These calculated values have been blurred a little, so none is exact

elemental silicon, Au–S complex (Au_Si–S_Si) by approximate HSE → transition level below conduction band (0/-1) 0.14 eV
aluminium nitride, S–vacancy complex (S_N–V_Al) by approximate HSE (remark: S_N–v_Al can rearrange into a lower defect) → transition level below conduction band (+1/0) 3.57 eV
CaF2 (Fm-3m), O on F's site next to interstitial F by approximate HSE (remark: O_F–F_i(-2) is lower with its parts further apart) → transition level below conduction band (-1/-2) 4.4 eV
monoclinic HfO2 (P21/c), Nb on Hf's site next to a vacancy of O by approximate HSE → transition level below conduction band (-2/-3) 0.49 eV
4H-carborundum, Cl–Ti complex (Cl_C–Ti_Si) by approximate HSE → transition level below conduction band (+2/+1) 1.44 eV
cubic diamond (carbon), Mg–vacancy complex (Mg_C–V_C) by approximate HSE → transition level below conduction band (+1/0) 4.75 eV
alpha-quartz germanium(IV) oxide (P3_121, trigonal), Hf–N complex (Hf_Ge–N_O) by approximate HSE → transition level below conduction band (+1/0) 2.98 eV